Rough figures, taken from calculations and perturbed at random

crystal  system  method  transition level above valence band (+2/+1) [eV]
polar orthorhombic HfO2  single N atom replacing O and substitutional La on the Hf site side by side  approximate HSE06  2.36